| formula | symmetry | system | method | work function Φ [eV] |
|---|---|---|---|---|
| Ta2Ti2N3 | P4/mmm | (211) surface | ML-r2SCAN | 3.36 |